Source of all values: a machine-learned model estimating the named method's output, not calculations or measurements. Some random noise has been added.

The table lists the ML-estimated r2SCAN meta-GGA segregation energy (minimum dopant energy over interface sites minus its energy within the semiconductor) for Y3Ge5 on Si(111) with a single niobium interstitial at the interface (remark: an idealized interface) as about -0.2 eV.
For WNi4 on Si(110) with molybdenum at an interstitial site at the interface (remark: an idealized interface), ML-estimated r2SCAN meta-GGA gives the segregation energy (energy change on moving the dopant from inside the semiconductor to its most stable interface site) as about -2.4 eV.
Next is niobium at an interstitial site at the interface of NiGa on SiGe(110) (remark: an idealized interface), where ML-estimated r2SCAN meta-GGA puts the dopant segregation energy (best interface site relative to the semiconductor interior, negative if the interface is preferred) at about -1.85 eV.
Density functional theory with ML-estimated r2SCAN meta-GGA puts the minimum segregation energy (interface minus semiconductor interior, at the most favourable site) for the B_Ge substitutional defect at the NiSi2/Ge(111) interface (remark: an idealized interface) at 0.80 eV.
The ML-estimated r2SCAN meta-GGA dopant segregation energy for boron at an interstitial site at the interface between Hf5Ga3 (relaxed from COD 1523286) and Si(001) (remark: an idealized interface) is about -3.2 eV.
For the segregation energy (final minus initial energy as the dopant leaves the semiconductor interior for the best interface site) of a-Hf0.5Zr0.5O1.45N0.36 on Si(001) with a single platinum interstitial at the interface (remark: an idealized interface; a learned potential made the glass), ML-estimated r2SCAN meta-GGA yields -1.0 eV.
The dopant segregation energy (positive if the dopant prefers the semiconductor interior to every interface site) obtained with ML-estimated r2SCAN meta-GGA for an interstitial manganese atom at the interface of MgIn on Si(001) (remark: an idealized interface) is -2.1 eV.
With ML-estimated r2SCAN meta-GGA, the best-site segregation energy (interface minus semiconductor interior) for ZrSi2 on SiGe(001) with a single aluminum interstitial at the interface (remark: an idealized interface) is -2.0 eV.
Entry for interstitial gold where Pt (fcc) meets Ge(111) (remark: an idealized interface): ML-estimated r2SCAN meta-GGA interface segregation energy = about -2.14 eV.
In the case of one sulfur atom in an interstitial position at the interface that SiGe(001) forms with TiGe2 (C54) (remark: an idealized interface), the energy of segregation (dopant at the optimal interface site minus dopant in the semiconductor) from ML-estimated r2SCAN meta-GGA is about -2.5 eV.
